However they are worded, all statements below give machine-learned estimates of the named method's results, not calculations or measurements. Some random noise has been added.

The relaxed adhesion energy (work per area to split the interface, minimized over which surface keeps the impurity) obtained with estimated r2SCAN for Rh(111) bonded to Pt-ended PtCoO2(0001) (delafossite structure) with P impurities at 8.3e14 cm⁻² in between (remark: not checked against measurements) is about 3.51 J/m².
With the estimated r2SCAN+rVV10 functional, the work of separation after relaxation for a film of Pb(111) on berlinite-type AlPO4(10-12) with O impurities at 7.4e14 cm⁻² at the interface (remark: this method failed a lab check: a work of adhesion's change between two substrates) works out to 0.6 J/m2.
With the estimated r2SCAN functional, the work of separation (relaxed, with the impurity staying on whichever surface gives the lower energy) for Au(111) in contact with NbC(110) (rock salt structure) across an interface containing 4.0 atoms/nm² of F (remark: not checked against measurements) works out to 1.3 J/m2.
Result for RuAl(110)/rock salt-type VC(110) with O at an areal density of 8.3 nm^-2 between film and substrate (remark: not checked against measurements), estimated r2SCAN level, work of separation: 1.7 J/m².
Estimated r2SCAN+rVV10 | rutile-type ZnF2(110) coated with Au(001), with a sheet density of 7.7e14 B atoms per cm² at the boundary (remark: this method failed a lab check: a work of adhesion's change between two substrates) | separation energy per unit area (after relaxation, impurity kept on the side that minimizes the energy) | 0.4 J/m2
Applied to TiO2(101) (rutile structure) coated with Pd(111), with 13.0 atoms of P per square nanometre at the boundary (remark: this method failed a lab check: a work of adhesion's change between two substrates), estimated r2SCAN+rVV10 gives the relaxed adhesion energy (work per area to split the interface, minimized over which surface keeps the impurity) as about 0.7 J/m².
Q: What is the estimated r2SCAN work of adhesion (energy per area to part the interface into relaxed surfaces, leaving the impurity where the energy is lower) for the Cu(111)-on-SrF2(110) (fluorite structure) interface carrying Cl at 12.8 atoms per nm² (remark: not checked against measurements)? A: about 0.09 J/m2.
